{"compound": "Cu6ZnAl3", "space_group": "P21/m", "system": "(001) surface", "method": "ML-r²SCAN", "specific surface energy [J/m^2]": 1.32}
{"compound": "cubic ZnS (110) on hexagonal GaN (10-10)", "method": "ML-r²SCAN+rVV10", "remark": "this method failed a lab check", "work of separation [J/m^2]": 1.03}
{"compound": "Si2CS2", "space_group": "I-4m2", "method": "ML-HSE", "predicted energy band gap [eV]": 1.59}
{"compound": "K2SrMo2O8", "space_group": "R-3m", "system": "at 300 K", "method": "ML-r²SCAN", "phonon thermal conductivity of the isotopically pure crystal [W/mK]": 0.85}
{"compound": "KIn(SH)4", "space_group": "I-4", "method": "ML-r²SCAN+rVV10", "incompressibility [GPa]": 15.8}
{"compound": "Ba4SrHfAsF11", "space_group": "I-4m2", "system": "C-on-As substitution (C_As)", "method": "ML-DD-RSH-CAM", "remark": "further charges may be stable", "charge-state transition level (+/0) referenced to the VBM [eV]": 1.67}
{"compound": "amorphous Li36Si23Te41", "method": "ML-r²SCAN+rVV10", "remark": "a learned potential made the glass", "formation energy [eV atom⁻¹]": -0.47}
{"compound": "TaSiN3", "space_group": "Pca21", "method": "ML-r²SCAN", "remark": "without LO-TO splitting", "highest optical phonon frequency at Γ [cm⁻¹]": 1041}
{"compound": "LiLaBiH", "space_group": "P4/nmm", "method": "ML-r²SCAN", "hole effective mass [mₑ]": 0.296}
{"compound": "Mg2Cd3SeS4", "space_group": "I-4m2", "method": "ML-r²SCAN+rVV10", "incompressibility [GPa]": 59}
{"compound": "Cs8Si4Te3Se9", "space_group": "Pmm2", "method": "ML-r²SCAN+rVV10", "me* [mₑ]": 1.47}
{"compound": "P4/mmm CoPt(100) on Cm B4C(010)", "method": "ML-r²SCAN+rVV10 with HSE06 band edges", "remark": "this method failed a lab check", "n-type SBH [eV]": 2.47}